Output of a DFT surrogate for real and hypothetical materials

When Na3LuBr6 (space group P21/c) is calculated with ML-r2SCAN+rVV10 shifted to the HSE06 gap, the optical absorption coefficient for vertical transitions at a wavelength of 589 nm is 0.0 per μm.

When Si₁₄H₁₃N₃O₄S₂ (space group P1̄) is calculated with ML-r2SCAN+rVV10 shifted to the HSE06 gap, the long-wavelength refractive index is 1.99.